Formula	Symmetry	Method	Elastic modulus c$_{11}$ [GPa]
Hf4Ti6TcRh	Cm	ML-r2SCAN	198
KHgF$_3$	Pm-3m, No. 221	ML-r2SCAN	118
DyRh2Si2	Amm2	ML-r2SCAN	282
TaMnGa$_6$	P4/mmm, No. 123	ML-r2SCAN	182
NbTi$_{12}$	Im-3, No. 204	ML-r2SCAN	170
Ta$_4$Al$_3$GaNi$_4$Pt$_4$	P4/mmm, No. 123	ML-r2SCAN	288
RhPtAs$_6$	Pmm2, No. 25	ML-r2SCAN	227
Au$_5$OAl$_2$	Cmmm, No. 65	ML-r2SCAN	192
ScTi$_3$C$_4$	Cmmm, No. 65	ML-r2SCAN	462
HfMg$_4$Zn$_5$	P4/mmm, No. 123	ML-r2SCAN	89
La21Fe8N12Sb7	Fm-3m	ML-r2SCAN	145
Cs$_8$Sr$_3$Pb$_3$F$_{20}$	P2$_1$, No. 4	ML-r2SCAN+U	52
Cu$_3$AuO$_6$	Cmmm, No. 65	ML-r2SCAN	262
ZrNiCr$_2$O$_6$	P-1, No. 2	ML-r2SCAN+U	336
Sr$_2$NiZn$_7$	P-4m2, No. 115	ML-r2SCAN	84
Ba$_2$Ca$_3$F$_{10}$	Cm, No. 8	ML-r2SCAN	114